formula  symmetry  functional  result
In2GeS4  C2/m  ML-DFT (r2SCAN)  hole effective mass 0.4 m_e
Na2ZnGeO4  Pmn2_1  an ML model of a calculation of effective masses (r²SCAN on HSE06's structure, without spin-orbit coupling)  average hole effective mass 5 m_e
Sr4Ga4Ge5N12  Pmn2_1  ML-DFT (r2SCAN)  hole effective mass 1.6 m_e
FeSbAs  P2_1/c  ML-DFT (r2SCAN)  hole effective mass 1.8 m_e
KBH17C4N11  P2_1/c  ML-r²SCAN+rVV10  hole effective mass 10 m_e
Ba2CuCdO4  P4/mmm  ML-DFT (r2SCAN)  hole effective mass 0.5 m_e
Cs2Rb3CoSe4  Cmce  ML-r²SCAN+rVV10  hole effective mass 10 m_e
KInCl2  P4/mmm  ML-r²SCAN+rVV10  hole effective mass 0.3 m_e